# Neural-network predictions

formula  space group  case  theory  remark  defect formation enthalpy with the Fermi energy at midgap [eV]
Cd₂ZnTe₂Se  Cmc2₁  substitutional Mg on the Se site, in the growth that favours it most  ML-r²SCAN+rVV10 with HSE06 band edges  further charges may be stable  2.15
ordered Mg₀.₇₅Zn₀.₂₅Te  P4̄3m  substitutional Ho on the Zn site, in the growth that favours it most  ML-r²SCAN+rVV10 with HSE06 band edges  further charges may be stable  1.04